ML-DFT (r2SCAN) gives BiSnTaO6 (space group P-31c) a formation energy of -2.18 eV atom⁻¹.
ML-hybrid DFT (HSE06) gives V_Si in Si3BP5 (space group P1, No. 1) (remark: further charges may be stable) an E(0/+) - E_VBM of 0.37 eV.
an ML model of a dielectric-dependent hybrid + spin-orbit coupling gives La0.5Bi0.5Ga0.5Y0.5O3/PbHfO3 (substrate: SrHfO3(001)) (remark: this method failed a lab check) a conduction band step from La0.5Bi0.5Ga0.5Y0.5O3 to PbHfO3 of -0.20 eV.
ML-r²SCAN+rVV10 gives Mn3Pd2Te8(101) (space group C2/m, No. 12) a surface energy per unit area of 0.45 J m⁻².